Calculated results with some random noise added

With approximate HSE06, we obtain for mobile interstitial Ag with charge +1 in ZnSe (zinc-blende) a migration barrier (in all three dimensions) of 0.54 eV.